- amorphous Co68B14P18: ML-r2SCAN (remark: a learned potential made the glass) ΔE_form -0.12 eV atom⁻¹
- Ho6Zn20Cu3Au4 intermetallic [#71]: ML-r2SCAN (remark: 4f levels left out) predicted energy band gap 0.00 eV
- sodium copper rhodium oxide Na2CuRhO4 [#10]: ML-r2SCAN predicted energy band gap 0.00 eV
- Mo(Sb) alloy at 900 K: ML-r2SCAN ΔG_seg at grain boundaries -1.08 eV